Estimates, from a fitted model

ML-estimated energy gap [eV]
Ni0.2Co0.8Br2 | 3.16
GeS0.03Se0.97 | 1.19
Mn3Ga8CoO16 | 3.41
CoLi5O4 | 2.22
Ba3PO5F | 5.59
IrGeS | 1.26
K3Ag9(PO4)4 | 2.93
SrIn2Te4Ge4 | 0.67